Machine-learning estimates for real and hypothetical materials.

Calculations on CrSn₂F₆ [P-1, no. 2] with ML-r2SCAN+U+rVV10 and HSE06 yield a static permittivity of 11.0.
Calculations on the Ru_Rh + Rh_Ru antisite pair in VRuRh₆ [P4/mmm, no. 123] (charge: 0) with ML-r2SCAN yield an energy to exchange two nearby atoms of -0.01 eV.